Estimated by a model fitted to DFT

{"formula": "ferroelectric orthorhombic HfO2", "case": "nearest-neighbor pair of iron substituting for hafnium and substitutional beryllium on the hafnium sublattice", "xc": "ML-estimated HSE06", "binding energy for Be_Hf(-1) + Fe_Hf(-1) → Be_Hf–Fe_Hf(-2) [eV]": 0.46}
{"formula": "zinc-blende GaAs", "case": "nearest-neighbour configuration of Ga at a site normally held by As and one Mg atom in place of a host Ga atom", "xc": "ML-predicted HSE06", "energy released by the reaction Ga_As(0) + Mg_Ga(-1) → Ga_As–Mg_Ga(-1) [eV]": 0.36}